Surrogate-model predictions for materials that may not exist.

We ran ML-r²SCAN on monoclinic nitrogen trifluoride (NF3) in No. 6 (remark: without LO-TO splitting) and found that its maximum zone-center phonon frequency (no LO-TO splitting) is 1527 1/cm.

When Cu3Au(111) on Sr2TiO4(001) (K2NiF4 structure) is calculated with ML-r2SCAN+rVV10 (remark: this method failed a lab check), the work of separation (WoS) is 0.93 J m-2.

When cubic La4RhPb12 in No. 229 is calculated with ML-r²SCAN, the electrical resistivity at 300 K is 63 uOhm cm.

When Sc6PdSb2Rh3 in C2/m is calculated with ML-r²SCAN, the Drude plasma frequency is 3.13 eV.

When orthorhombic CdSbP in No. 33 is calculated with ML-r²SCAN, the effective mass (holes) is 0.48 m₀.

When monoclinic CaAcAgTe3 in No. 8 is calculated with ML-r2SCAN+rVV10, the direction-averaged phonon thermal conductivity of the isotopically pure crystal at 300 K from the Boltzmann transport equation with r2SCAN is 0.89 W/m-K.

When a (02-21)-oriented surface of rhombohedral Li8ThSe6 in No. 148 is calculated with ML-r²SCAN, the surface energy is 0.42 J m-2.

We ran an ML model of the study of a defect (r2SCAN, against HSE06's band edges) on the C_O defect in orthorhombic inverse perovskite Ca3GeO in No. 62 (remark: further charges may be stable) and found that its E_form (mid-gap Fermi level, growth conditions favoring the defect) is 1.82 eV.

We ran ML-r²SCAN on tetragonal La4Y2Zr6Se4S2O15 in No. 139 and found that its predicted band-gap energy is 1.57 eV.

When amorphous Ga20S80 is calculated with ML-r2SCAN with HSE06's shift (remark: a learned potential made the glass; this method failed a lab check), the predicted optical band gap (Tauc) is 2.03 eV.

We ran ML-r2SCAN+rVV10 on orthorhombic C2H7N7 in No. 62 and found that its effective mass (holes) is 7.9 m₀.

When melt-quenched amorphous Si0.53Sr0.38Ti0.09O1.456N0.11 is calculated with an ML model of a learned potential, the volumetric mass density is 3.38 g/cc.

We ran ML-r²SCAN on melt-quenched amorphous 25La2O3–38.7SiO2–20SrO–16.2TiO2 (mol%) (remark: a learned potential made the glass) and found that its formation energy is -3.39 eV per atom.

When BeTe(001) with a ScB12 overlayer is calculated with ML-r2SCAN with HSE06 band edges (remark: this method failed a lab check), the electron injection barrier is 1.47 eV.

When the AgTaO3/PbTiO3 interface, (001) orientation, at the in-plane lattice constant of KNbO3 is calculated with an ML model of a dielectric-dependent hybrid+SOC (remark: this method failed a lab check), the valence band offset Ev(AgTaO3) − Ev(PbTiO3) is -0.54 eV.

We ran ML-r²SCAN on a dilute Sc dopant in gold (Au) and found that its solution energy E_sol (elemental solute reference) is -2.52 eV.

When olivine-type Lu2ZnS4 is calculated with ML-DD-r2SCANH with spin-orbit coupling, the predicted band-gap energy is 3.84 eV.

We ran ML-HSE on the Se_Al defect in orthorhombic BaAl4Se7 in No. 31 (remark: further charges may be stable) and found that its acceptor ionization energy (0/-) is 1.17 eV.

When Ti dissolved in Cu at 800 K is calculated with ML-r²SCAN, the Gibbs free energy of grain boundary segregation is -0.42 eV.

We ran ML-r2SCAN+rVV10 with HSE06 band edges on the PaOBr3(001)/Ga2AsP(112) [zincblende (110)] interface and found that its valence band offset Ev(PaOBr3) − Ev(Ga2AsP) is -2.12 eV.

When amorphous Si0.9Lu0.1O1.19N0.51 on 4H-SiC is calculated with ML-r2SCAN with hybrid band edges (remark: a learned potential made the glass; this method failed a lab check), the conduction band offset Ec(Si0.9Lu0.1O1.19N0.51) − Ec(4H-SiC) is 2.25 eV.

We ran ML-r²SCAN on rhombohedral Li2CaSc2Zn2Ru in No. 160 and found that its bulk modulus is 55 GPa.

When V dissolved in Pd at 900 K is calculated with ML-r²SCAN, the Gibbs free energy of grain boundary segregation is -0.07 eV.

We ran ML-r²SCAN on triclinic Mg2AlTl2B7O11 in No. 2 and found that its effective mass (holes) is 2.66 m₀.